Approximate values: calculated results with some random noise added.

For the 3D migration barrier of rhodium-vacancy-assisted migration of rhodium-site manganese in Rh, approximate r2SCAN yields 1.5 eV.
Approximate r2SCAN+rVV10 | Amm2 BaTiO3(010) on F-43m GaP(110) | work per unit area to separate the interface into two free surfaces | 0.80 J/m²
As for interstitial palladium (Pd_i) diffusion in zircon-type ZrSiO4 (doubly positive), the migration energy (Em) parallel to [0 0 1] with approximate r2SCAN comes out at about 1.1 eV.
Using approximate r2SCAN, we find that the activation barrier for 3D migration (upper bound) for interstitial zinc (Zn_i) diffusion in monoclinic ZrO2 (net charge 0) is 2.85 eV.
This section concerns B in place of Al or Ga at the interface of AlN on GaN(0001) (2.85×10¹⁴ per cm²), whose E(dopant in AlN) − E(dopant in GaN) in approximate r2SCAN is 0.2 eV.
The approximate r2SCAN data give the ΔE_seg (AlAs bulk → interface) for In incorporated on Al or Ga sites at the AlAs/GaAs(001) heterojunction interface (1.56 x 10^14 cm^-2) as about 0.03 eV.
